orthorhombic platinum nickel nitride (PtNiN2) (#33) by ML-DFT-r2SCAN → shear modulus 50 GPa